# A fitted model's guesses for known or invented materials

crystal & symmetry & system & functional & remark & result \\
\hline
Zr3Ni/a-SiO2 interface & - & - & ML-DFT-r2SCAN & a learned potential made the glass & work of separation W_sep without relaxation 2.88 J/m2 \\
Ca5Ga2Sb6 & Pbam & Sn_Sb, in the growth that favours it most & ML-r2SCAN+rVV10 with HSE06 band edges & further charges may be stable & defect formation energy E^f for a mid-gap Fermi level 0.37 eV \\
Na2LaPuO6 & P21/c & - & ML-DFT-HSE06 & - & estimated Eg 3.31 eV \\
Ti4Ta5W4Al3 & Fm-3m & - & ML-PBEsol with spin–orbit coupling & - & resistivity ρ at 300 K 110 uOhm cm \\
a-Ga0.7B0.3O1.09N0.27/GaN & - & - & ML-r2SCAN with hybrid band edges & a learned potential made the glass; this method failed a lab check & CBM of Ga0.7B0.3O1.09N0.27 relative to GaN 1.18 eV \\
Li2Ca2NbTeO10 & Cmcm & - & ML-DFT-r2SCAN & - & resistivity ρ at 300 K 66 uOhm cm \\
InP/GaAsSb (Sb content 68.75%) interface, coherently strained to (001)-oriented ZnSe0.5625Te0.4375 & - & - & ML-HSE06 with spin–orbit coupling & this method failed a lab check & VBM of InP relative to GaAs0.3125Sb0.6875 -1.05 eV \\
Eu4OCl6 & P63mc & - & ML-r2SCAN+rVV10 and HSE06 & - & static dielectric constant κ 8.3 \\